Predictions of a model fitted to DFT for possibly hypothetical materials:

According to ML-DFT (r2SCAN), Rb2Bi(ClO3)5 (P2/m, no. 10) has an effective mass of electrons of 6 m₀.

According to ML-r2SCAN+rVV10, Fr3O4I (Imm2, no. 44) has an effective mass of electrons of 1.1 m₀.

At the ML-DFT (r2SCAN) level, Lu6ZnO10 (Cmcm, no. 63) shows an effective mass of electrons of 0.5 m₀.

According to ML-DFT (r2SCAN), Ra2ScPaO6 (Fm-3m, no. 225) has an effective mass of electrons of 20 m₀.

At the ML-DFT (r2SCAN) level, Na2TiHf2S6 (C2/m, no. 12) shows an effective mass of electrons of 1.0 m₀.

According to ML-r2SCAN+rVV10, Cr3Ti2WO16 (P-1, no. 2) has an effective mass of electrons of 2.3 m₀.

According to ML-DFT (r2SCAN), Mg2Ga4Co2O11 (P-3m1, no. 164) has an effective mass of electrons of 1.0 m₀.

At the ML-r2SCAN+rVV10 level, Ag6Hg3Ge3Se8S4 (Pc, no. 7) shows an effective mass of electrons of 0.12 m₀.

According to ML-r2SCAN+U, PbCd3(PO4)3 (Imma, no. 74) has an effective mass of electrons of 5 m₀.

At the ML-r2SCAN+rVV10, without spin-orbit coupling, over all directions level, MgIn2Se4 (R-3m, no. 166) shows an effective mass of electrons of 0.14 m₀.

According to ML-DFT (r2SCAN), SrLu2O4 (Fd-3m, no. 227) has an effective mass of electrons of 0.4 m₀.

At the ML-DFT (r2SCAN) level, ordered Hf0.5Ti0.5CoSb (Pm, no. 6) shows an effective mass of electrons of 1.8 m₀.

At the ML-DFT (r2SCAN) level, CsKSrF4 (I4mm, no. 107) shows an effective mass of electrons of 0.5 m₀.

According to ML-r2SCAN+rVV10, Mg4Sc5In3S16 (P2, no. 3) has an effective mass of electrons of 1.0 m₀.

At the ML-r2SCAN+rVV10 level, SnGe12 (Pbca, no. 61) shows an effective mass of electrons of 0.12 m₀.

At the ML-r2SCAN+rVV10 level, MgCoAs2O7 (P-3, no. 147) shows an effective mass of electrons of 0.4 m₀.